ML estimates for known or invented materials.

Formula & Theory & Remark & Electron barrier from the first layer into the second [eV] \\
\hline
junction between Ba0.5Pb0.5Zr0.5Ti0.5O3 and LaGaO3 grown on BaTi0.5Ge0.5O3(001) & an ML model of a dielectric-dependent hybrid + spin-orbit coupling & this method failed a lab check & 1.41 \\
junction between LaAlxSc1−xO3 (x = 0.75) and CaHfxTi1−xO3 (x = 0.5) grown on SrTiO3(001) & an ML model of a dielectric-dependent hybrid + spin-orbit coupling & this method failed a lab check & -1.35 \\
junction between β-(AlxGa1−x)2O3 (x = 0.125) and β-Ga2O3 grown on β-Al0.75Ga1.25O3(001) & an ML model of a dielectric-dependent hybrid + spin-orbit coupling & this method failed a lab check & -0.20 \\
junction between β-AlGaO3 and β-AlxIn1−xGaO3 (x = 0.5) grown on β-Al0.5Ga1.5O3(−201) & an ML model of a dielectric-dependent hybrid + spin-orbit coupling & this method failed a lab check & -0.84 \\
junction between BaSnO3 and BaxPb1−xHfO3 (x = 0.5) grown on KTaO3(001) & an ML model of a dielectric-dependent hybrid + spin-orbit coupling & this method failed a lab check & 1.38 \\
junction between BiInO3 and CaZrxTi1−xO3 (x = 0.75) grown on KTa0.25Nb0.75O3(001) & an ML model of a dielectric-dependent hybrid + spin-orbit coupling & this method failed a lab check & 0.31 \\
β-Al0.75Ga1.25O3/β-Al0.75In0.5Ga0.75O3 on β-AlGaO3(−201) & an ML model of a dielectric-dependent hybrid + spin-orbit coupling & this method failed a lab check & -0.52 \\
NaTaO3/Sr0.5Ca0.5TiO3 on GdScO3(001) & an ML model of a dielectric-dependent hybrid + spin-orbit coupling & this method failed a lab check & -0.25 \\
β-AlIn0.25Ga0.75O3/β-AlGaO3 on β-Ga2O3(−201) & an ML model of a dielectric-dependent hybrid + spin-orbit coupling & this method failed a lab check & 0.18 \\
junction between β-(AlxGa1−x)2O3 (x = 0.625) and β-(AlxIn1−x)2O3 (x = 0.75) grown on β-Al0.5In0.25Ga1.25O3(010) & an ML model of a dielectric-dependent hybrid + spin-orbit coupling & this method failed a lab check & -0.46 \\
junction between NaSbO3 and LaAlxSc1−xO3 (x = 0.25) grown on SrTiO3(001) & an ML model of a dielectric-dependent hybrid + spin-orbit coupling & this method failed a lab check & 3.72 \\
junction between β-(AlxGa1−x)2O3 (x = 0.25) and β-Al1.25In0.5Ga0.25O3 grown on β-Al0.5In0.25Ga1.25O3(−201) & an ML model of a dielectric-dependent hybrid + spin-orbit coupling & this method failed a lab check & 0.34 \\